To the reader: each result here is what a machine-learned model estimates the named functional would give, not a calculation or measurement. Some random noise has been added.

For the impurity-modified work of separation of Mo-ended CuAl2-type Mo2B(001) coated with Mo(110), with 6.5 atoms/nm² of N at the boundary (remark: this method has passed no lab check, and failed one on pairs that react), ML-r2SCAN+rVV10 yields 4.7 J/m².
For reference, the ML-HSE06 interstitial binding energy (relative to the existing neutral cluster and a distant neutral interstitial, positive if bound) for the defect in germanium made by adding an extra Zn atom between lattice sites to a vacancy whose nearest neighbours include three Bi is 2.61 eV.
Note that the ML-r2SCAN relaxed film-substrate work of separation for Al2O3(01-12) (corundum structure) covered first with 4.1 atoms of O per square nanometre and then with Ir(111) (remark: not checked against measurements) is 0.73 J/m2.
If you need the dopant segregation energy (best interface site relative to the semiconductor interior, negative if the interface is preferred) for an interstitial C atom at an interface site in the Pd/SiGe(001) stack (remark: an idealized interface), ML-r2SCAN gives about -1.8 eV.
Modelling the Zr_Si substitutional defect in the first coordination shell of a single Re atom replacing Si in SiGe, ordered as zinc blende (the real alloy is random) (remark: all defects neutral) with ML-HSE06, one finds that the pair binding energy is 0.9 eV.
The best-site segregation energy for Ge on the Si sublattice in the interfacial region of Na (bcc)/Si(110) (remark: an idealized interface), according to ML-r2SCAN, is 0.14 eV.
The value we adopt for the ML-HSE06 pairwise binding energy of a complex of one Ni atom in an interstitial position and substitutional Cd on the Si site at nearest-neighbour separation in silicon (remark: all defects neutral) is about 1.7 eV.
ML-r2SCAN | the Y(0001)/δ-MoN-type MoN(10-10) stack with 2/3 ML of N between the layers (remark: not checked against measurements) | work of separation after relaxation | about 2.56 J/m²
ML-r2SCAN interfacial dopant segregation energy for CoSi2 on Ge(111) with an interstitial Nb atom at the interface (remark: an idealized interface): about -3.4 eV.
In the ML-HSE06 description of the 1NN complex of C on the As sublattice with substitutional P on the Ga site in zinc-blende GaAs (remark: all defects neutral), the pairwise binding energy is 1.5 eV.
For the Sc_i defect and Ba substituting for Al side by side in Al2O3 (R-3c), the pair binding strength (energy by which the neutral pair lies below its separate neutral constituents) expected from ML-HSE06 is 7.6 eV.
We consider a defect pair in monolayer MoSe2 with the Hf adatom next to Ba occupying one Mo site (remark: all defects neutral), for which the ML-HSE06 pairwise binding energy is about 2.02 eV.
Question: For interstitial Cl at the interface of HfH2 (relaxed from COD 2310961) on Si(001) (remark: an idealized interface), what is the solute segregation energy (energy with the dopant at its preferred interface site less that with it in the semiconductor) in ML-r2SCAN? Answer: -2.3 eV.
The predicted binding energy (cost of moving the two defects far apart, all species neutral) for the Nb adatom immediately neighbouring substitutional Re on the W site in monolayer WS2, using ML-HSE06, is 1.9 eV.
